Machine-learning estimates, not calculations

At the ML-predicted HSE06 level, a K–vacancy defect pair (KHf–VHf) in monoclinic hafnium dioxide shows a binding energy (positive if they attract) (K_Hf(-1) + v_Hf(0) → K_Hf–v_Hf(-1)) of 2.52 eV.
According to ML-estimated HSE06, Zr interstitial migration in wurtzite beryllium monoxide (No. 186) (4+ charge state) has a migration barrier of 2.75 eV.
At the ML-predicted HSE06 level, an Al–N defect pair (AlGa–NO) in β-gallia shows a binding energy (positive if they attract) (between neutral defects) of -0.21 eV.
According to ML-predicted HSE06, a La–C defect pair (La_Al–C_i) in θ-aluminium oxide (No. 12) has a binding energy (positive if they attract) (La_Al(0) + C_i(-2) → La_Al–C_i(-2)) of 0.71 eV.
At the surrogate HSE06 level, N migration by the interstitial mechanism in Y3Al5O12 (Ia-3d) (garnet, charge +1) shows a migration barrier of 1.39 eV.
At the estimated r2SCAN level, Mn interstitial migration in wurtzite zinc monoxide (No. 186) (1+ charge state) shows a migration barrier of 0.69 eV.
At the surrogate HSE06 level, Mn on Si's site next to interstitial O in 4H-SiC (P63mc) shows a binding energy (positive if they attract) (between neutral defects) of 0.99 eV.
At the ML-predicted HSE06 level, an Ag–Fe defect pair (Ag_Si–Fe_i) in diamond cubic elemental silicon (No. 227) shows a binding energy (positive if they attract) (Ag_Si(-1) + Fe_i(0) → Ag_Si–Fe_i(-1)) of 1.15 eV.
According to ML-estimated r2SCAN, C migration by the vacancy mechanism in CdTe (F-43m) (zinc-blende, on Cd's site, paired with a vacancy of Cd, charge 0) has a migration barrier of 2.29 eV.
According to ML-HSE06, W migration by the vacancy mechanism in Sc2O3 (Ia-3) (bixbyite, on Sc's site, paired with a vacancy of Sc, charge -2) has a migration barrier of 3.26 eV.
At the ML-estimated HSE06 level, Ru interstitial migration in tetragonal zirconium oxide (No. 137) (neutral charge state) shows a migration barrier of 1.89 eV.
At the ML-HSE06 level, As on O's site next to Cd on In's site in bixbyite In2O3 (Ia-3) shows a binding energy (positive if they attract) (Fermi level at the conduction band's bottom) of -0.16 eV.
At the ML-estimated HSE06 level, F on As's site next to Mg on In's site in CuAu-I ordered InGaAs2 (P-4m2) (an ordered alloy) shows a binding energy (positive if they attract) (F_As(+2) + Mg_In(-1) → F_As–Mg_In(+1)) of 1.14 eV.
According to estimated HSE06, Sn on Ga's site next to interstitial K in zinc-blende GaAs (F-43m) has a binding energy (positive if they attract) (between neutral defects) of -0.07 eV.
At the estimated HSE06 level, a F–P defect pair (FC–PC) in cubic diamond (carbon) shows a binding energy (positive if they attract) (Fermi level at the valence band's top) of -1.04 eV.
At the ML-estimated HSE06 level, Cu on Si's site next to interstitial F in alpha-quartz SiO2 (P3221) shows a binding energy (positive if they attract) (Cu_Si(-1) + F_i(0) → Cu_Si–F_i(-1)) of 1.48 eV.
At the estimated HSE06 level, a K–vacancy defect pair (KGe–VGe) in α-quartz germanium oxide (No. 152) shows a binding energy (positive if they attract) (between neutral defects) of 4.28 eV.
At the ML-estimated HSE06 level, O on N's site next to interstitial Fe in wurtzite AlN (P63mc) shows a binding energy (positive if they attract) (O_N(-1) + Fe_i(0) → O_N–Fe_i(-1)) of 0.98 eV.
According to ML-predicted HSE06, Al on Zn's site next to K on Zn's site in zinc-blende ZnSe (F-43m) has a binding energy (positive if they attract) (Fermi level at mid-gap) of 0.49 eV.
At the estimated HSE06 level, a C–Ca defect pair (CGa–CaGa) in wurtzite gallium mononitride (remark: shallow levels aren't counted) shows a transition level below conduction band (+1/0) of 2.37 eV.
At the ML-predicted HSE06 level, vanadium interstitial migration in zinc blende indium monophosphide (No. 216) (neutral charge state) shows a migration barrier of 1.07 eV.
According to surrogate HSE06, a C–Ca defect pair (CO–CaSi) in sinoite (disilicon dinitride oxide) has a binding energy (positive if they attract) (between neutral defects) of 2.33 eV.
At the ML-estimated HSE06 level, an Al–K defect pair (Al_Si–K_i) in β-trisilicon tetranitride shows a binding energy (positive if they attract) (between neutral defects) of 5.63 eV.
According to estimated HSE06, Br on O's site next to interstitial Cr in hexagonal La2O3 (P-3m1) (remark: shallow levels aren't counted) has a transition level above valence band (-1/-2) of 4.9 eV.
At the ML-estimated HSE06 level, a Cl–C defect pair (Cl_S–C_i) in 2H-molybdenum(IV) sulfide (No. 194) shows a binding energy (positive if they attract) (Cl_S(+1) + C_i(+1) → Cl_S–C_i(+2)) of -0.15 eV.
At the ML-HSE06 level, an Ag–Sn defect pair (AgY–SnY) in cubic yttrium(III) oxide (remark: shallow levels aren't counted) shows a transition level above valence band (+1/0) of 1.1 eV.
According to surrogate r2SCAN, Sb migration by the interstitial mechanism in GaP (F-43m) (zinc-blende, charge +3) has a migration barrier of 1.58 eV.
At the surrogate HSE06 level, a C–In defect pair (CO–InHf) in monoclinic ordered Hf0.5Zr0.5O2 (No. 7) (ordered arrangement of the alloy atoms) (remark: shallow levels aren't counted) shows a transition level above valence band (-1/-3) of 3.32 eV.
At the estimated HSE06 level, a Te–Cr defect pair (Te_Ge–Cr_i) in diamond-cubic germanium (No. 227) shows a binding energy (positive if they attract) (Te_Ge(+2) + Cr_i(0) → Te_Ge–Cr_i(+2)) of 0.35 eV.
According to ML-estimated HSE06, an Al–Nb defect pair (AlB–NbB) in h-boron nitride (No. 194) has a binding energy (positive if they attract) (between neutral defects) of 0.61 eV.
According to surrogate HSE06, a Be–P defect pair (BeZn–PZn) in monoclinic indium gallium zinc oxide (No. 10) (ordered arrangement of the alloy atoms) has a binding energy (positive if they attract) (Be_Zn(0) + P_Zn(+1) → Be_Zn–P_Zn(+1)) of 0.25 eV.
At the ML-estimated r2SCAN level, Nb migration by the interstitial mechanism in SiGe (F-43m) (ordered zinc-blende, charge 0) shows a migration barrier of 1.97 eV.